I4/mmm Pa(110) on P63/mmc La(0001) was studied in ML-r²SCAN+rVV10 (remark: this method failed a lab check), where its work of separation equals 2.18 J/m².
Within ML-r²SCAN+rVV10, the rhombohedral germanium telluride (11-20)/Gd₃NbO₇(010) interface (remark: this method failed a lab check) is found to have a work of separation of 0.72 J/m².
the lanthanum oxyorthosilicate (100)/LaCuO₃(10-14) interface was studied in ML-r²SCAN+rVV10 (remark: this method failed a lab check), where its work of separation equals 1.23 J/m².
the BaAgP(10-12)/molybdenum phosphide (0001) interface was studied in ML-r²SCAN+rVV10 (remark: this method failed a lab check), where its work of separation equals 2.51 J/m².
Within ML-r²SCAN+rVV10, Cmcm ScGe(111) on Fm-3m Rh(111) (remark: this method failed a lab check) is found to have a work of separation of 4.03 J/m².
Within ML-r²SCAN+rVV10, the Ta₄AlC₃(0001)/Cu₂SiSe₃(010) interface (remark: this method failed a lab check) is found to have a work of separation of 2.84 J/m².
the CaZn₂P₂(0001)/vanadium(110) interface was studied in ML-r²SCAN+rVV10 (remark: this method failed a lab check), where its work of separation equals 2.83 J/m².
the tantalum carbide (100)/niobium phosphide (001) interface was studied in ML-r²SCAN+rVV10 (remark: this method failed a lab check), where its work of separation equals 3.40 J/m².
the aluminum phosphide (100)/zirconium trisulfide (001) interface was studied in ML-r²SCAN+rVV10 (remark: this method failed a lab check), where its work of separation equals 0.54 J/m².
the AlB2-type yttrium disilicide (11-20)/Mo₃Ge(100) interface was studied in ML-r²SCAN+rVV10 (remark: this method failed a lab check), where its work of separation equals 3.20 J/m².
the Sr₂Sn(001)/hexagonal molybdenum ditelluride (0001) interface was studied in ML-r²SCAN+rVV10 (remark: this method failed a lab check), where its work of separation equals 0.55 J/m².
Pm-3m SrHg(100) on Pnma Sb2S3(100) was studied in ML-r²SCAN+rVV10 (remark: this method failed a lab check), where its work of separation equals 1.77 J/m².
Within ML-r²SCAN+rVV10, the KAs(001)/hexagonal boron nitride (0001) interface (remark: this method failed a lab check) is found to have a work of separation of 0.21 J/m².
Within ML-r²SCAN+rVV10, Im-3m Na(110) on P-3m1 ZrSe2(0001) (remark: this method failed a lab check) is found to have a work of separation of 1.03 J/m².
Within ML-r²SCAN+rVV10, C2/m Ta2Te3(20-1) on R-3m Bi2Te2Se(0001), fit 2 (remark: this method failed a lab check) is found to have a work of separation of 0.26 J/m².
P4/mmm CoPt(101) on P43212 ZnP2(001) was studied in ML-r²SCAN+rVV10 (remark: this method failed a lab check), where its work of separation equals 1.94 J/m².
the bismuth oxybromide (001)/Cu₂MgSiSe₄(110) interface, fit 3 was studied in ML-r²SCAN+rVV10 (remark: this method failed a lab check), where its work of separation equals 0.21 J/m².
Within ML-r²SCAN+rVV10, the sodium selenide (111)/magnesium oxide (100) interface (remark: this method failed a lab check) is found to have a work of separation of 0.32 J/m².
Within ML-r²SCAN+rVV10, the molybdenum diselenide (0001)/SrNiF₆(10-10) interface (remark: this method failed a lab check) is found to have a work of separation of 0.37 J/m².
Within ML-r²SCAN+rVV10, the orthorhombic cesium lead bromide (010)/copper indium diselenide (110) interface (remark: this method failed a lab check) is found to have a work of separation of 0.46 J/m².
the lead(111)/indium monotelluride (111) interface, fit 4 was studied in ML-r²SCAN+rVV10 (remark: this method failed a lab check), where its work of separation equals 0.78 J/m².
Within ML-r²SCAN+rVV10, the cubic cesium lead bromide (100)/sodium arsenide (0001) interface (remark: this method failed a lab check) is found to have a work of separation of 0.70 J/m².
the zirconium silicon selenide (001)/Mo₃Te₄(01-12) interface was studied in ML-r²SCAN+rVV10 (remark: this method failed a lab check), where its work of separation equals 0.26 J/m².
Fd-3m Gd2Sn2O7(110) on F-43m ErNiSb(110) was studied in ML-r²SCAN+rVV10 (remark: this method failed a lab check), where its work of separation equals 1.44 J/m².
the vanadium phosphide (10-10)/barium orthotitanate (001) interface was studied in ML-r²SCAN+rVV10 (remark: this method failed a lab check), where its work of separation equals 0.65 J/m².
Pm-3m PbTiO3(100) on P3221 SiO2(10-10) was studied in ML-r²SCAN+rVV10 (remark: this method failed a lab check), where its work of separation equals 2.83 J/m².
the zinc fluoride (100)/terbium oxytelluride (101) interface was studied in ML-r²SCAN+rVV10 (remark: this method failed a lab check), where its work of separation equals 0.99 J/m².
the nickel subsulfide (10-11)/titanium cobalt antimonide (110) interface was studied in ML-r²SCAN+rVV10 (remark: this method failed a lab check), where its work of separation equals 2.03 J/m².
the magnesium stannide (111)/iridium triphosphide (100) interface was studied in ML-r²SCAN+rVV10 (remark: this method failed a lab check), where its work of separation equals 1.47 J/m².
the copper aluminum disulfide (110)/aluminum nitride (11-20) interface was studied in ML-r²SCAN+rVV10 (remark: this method failed a lab check), where its work of separation equals 1.38 J/m².
the tantalum hemicarbide (10-10)/zirconium nitride (100) interface was studied in ML-r²SCAN+rVV10 (remark: this method failed a lab check), where its work of separation equals 3.66 J/m².
Within ML-r²SCAN+rVV10, the niobium diselenide (0001)/calcium chromate (101) interface (remark: this method failed a lab check) is found to have a work of separation of 0.33 J/m².